# Surrogate-model predictions for materials that may not exist (not calculations)

| Formula | Symmetry | Case | Method | Remark | Result |
|---|---|---|---|---|---|
| Pr2(SiN2)3 | C2/m | (100) face | ML-r2SCAN+rVV10 | 4f levels left out | valence band maximum below the vacuum level 4.1 eV |
| Mg5NbC6 | C2/m | - | ML-LDA | - | shear modulus 80 GPa |